Calculated results with some random noise added

## hexagonal BN, O replacing N next to C replacing B
approximate HSE results
pairing energy (C_B⁺ + O_N⁺ → (C_B-O_N)²⁺, positive = bound): -2.5 eV